ML-r²SCAN+rVV10 gives NH4CH2NO2 (Pca21) a vm of 2.73 km/s.

ML-r²SCAN gives TiRh₃Ga₂ (No. 65) a vm of 3.05 km/s.